Neural-network predictions for possibly hypothetical materials

Cd8SbAsN2F4 (space group C2/c), temperature: 300; ML-r2SCAN+rVV10; isotope-pure κph at T = 300 K, averaged over directions (BTE, r2SCAN) 0.8 W m⁻¹ K⁻¹
WN(0001) (P-6m2)/BiSe2(100) (C2/m) stack; ML-r2SCAN+rVV10 (remark: this method failed a lab check); separation work 3.4 J m-2
SrAs2O4 (space group P21); ML-r2SCAN+U; electron effective mass m* 1.9 m_e
amorphous SiO2/HfO2 with an oxide layer of 75% Mo and 25% Gd; ML-r²SCAN (remark: a learned potential made the glass; this method failed a lab check; the HfO2 is largely crystalline); ΔVT -0.27 V
K8As2Se (space group Immm); ML-HSE06; estimated energy band gap 1.1 eV
AlInAs2(100) (P-4m2) [zincblende (110)] covered by BN(110) (F-43m); ML-r2SCAN+rVV10 with HSE06 band edges; barrier height for holes going from the film to the substrate -2.4 eV
Ga(010) on Ti-ended CaTiO3(010) (orthorhombic perovskite structure); ML-r2SCAN+rVV10 with HSE06 band edges; Schottky barrier to the conduction band 0.4 eV
GaSbS3 (space group R3m); ML-r²SCAN; ion-clamped dielectric constant (r²SCAN) 10
single-layer PdS2 on a ZrC(100) electrode; ML-r2SCAN+rVV10; unrelaxed W_sep 0.8 J m-2
ordered In3FeI1.5Cl9.5 (space group C2); ML-HSE06; estimated energy band gap 2.9 eV
BaSrPdO3 (space group C2/m); ML-GW (G0W0 from HSE06); estimated energy band gap 2.5 eV
Cu3Au(111)/Ta-ended Ta2AlC(0001) (211 MAX type) interface; ML-r2SCAN+rVV10 (remark: this method failed a lab check); ideal work of separation (W_sep) 4.2 J m-2
La4Ga5Zn2 (space group P2/m); ML-r²SCAN; electrical resistivity at 300 K 102 micro-ohm cm
Sr3La3SbSi2O14 (space group P321), Cl interstitial defect (Cl_i); an ML model of the study of a defect (r2SCAN, against HSE06's band edges) (remark: further charges may be stable); defect formation energy for a midgap Fermi level, minimized over the allowed atomic chemical potentials 2.7 eV
Rh alloyed with S (T = 800 K); ML-r²SCAN; segregation free energy at grain boundaries (ΔF_seg) -1.5 eV
LaNiAl3 (space group Cmmm), neutral Ni-site vacancy (VNi), under nickel-rich conditions; ML-r²SCAN; energy of formation 1.8 eV
SAs2O7 (space group P21); ML-r2SCAN+U+rVV10; compression modulus 29 GPa
V(110)/YF3(111) (β-YF3 type) interface; ML-r2SCAN+rVV10 with HSE06 band edges; Schottky barrier to the conduction band 3.4 eV
RbCuZrSe3 (space group Cmcm), (010) surface; ML-r²SCAN; surface energy σ 0.3 J m-2
NaLi2YBi2 (space group P4mm), (100)-oriented surface, from the bulk band edges; ML-HSE06; ionization potential (IP) 3.3 eV
CdMgS (Cd content 25%)/Si0.59375Ge0.28125Sn0.125 on Si(001); ML-HSE06 + SOC (remark: this method failed a lab check); barrier height for electrons going from the first layer to the second layer -0.2 eV
Cs3Sr2Cl7 (space group I4/mmm); ML-r2SCAN+rVV10; mh* 6 m_e
La2ScAlSe6 (space group P21/c), (010) surface, from the bulk band edges; ML-r²SCAN; ionization potential (IP) 5.9 eV
RaY2Te4 (space group Pnma); ML-r²SCAN (remark: without LO-TO splitting); highest Γ-point phonon frequency 180 cm⁻¹